Surrogate-model predictions

{"formula": "BAs", "sg": "F-43m", "case": "interstitial titanium diffusion, zinc-blende, charge +2", "xc": "surrogate r2SCAN", "migration barrier [eV]": 2.51}
{"formula": "wurtzite ZnO", "case": "S on interstitial sites in the -2 charge state", "xc": "ML-predicted HSE06", "energy barrier for diffusion (excluding formation) [eV]": 1.03}
{"formula": "TaC", "case": "Pt_Ta-V_Ta pair, rock-salt", "xc": "estimated r2SCAN", "migration energy [eV]": 4.53}
{"formula": "Al2O3", "sg": "C2/m", "case": "migration of interstitial Fe, θ-phase, charge 0", "xc": "ML-estimated HSE06", "hopping barrier for long-range diffusion [eV]": 0.14}